Machine-learning estimates for possibly hypothetical materials (not calculations):

Calculations on the HfAu/HfO2 interface with ML-r2SCAN meta-GGA (remark: a learned potential made the glass; this method failed a lab check) yield an effective work function of the metal on the dielectric of 3.57 eV. Calculations on a dilute Co impurity in Mo with ML-r2SCAN meta-GGA yield a solution enthalpy referenced to the pure solute element of 0.89 eV. With ML-r2SCAN meta-GGA, we obtain for a dilute Rh impurity in Pd a solution enthalpy referenced to the pure solute element of 0.22 eV. With an ML model of a dielectric-dependent hybrid+SOC, we obtain for the Ba0.5Pb0.5TiO3/YInO3 interface grown on SrTiO3(001) (remark: this method failed a lab check) a band offset VBM(Ba0.5Pb0.5TiO3) − VBM(YInO3) of 0.86 eV.